Estimates, from a fitted model

Property summary for Nd₀.₂Ho₁.₈O₃: ML-estimated dielectric constant ε_∞, 3.28.